Learned estimates of DFT results for materials that may not exist (not calculations).

crystal; symmetry; theory; result
W₃Te₂Se₄; C2/c; ML-HSE06; estimated band-gap energy 1.29 eV
Ra₂IClF₂; P4mm; ML-r2SCAN+rVV10; effective hole mass 2.25 m_0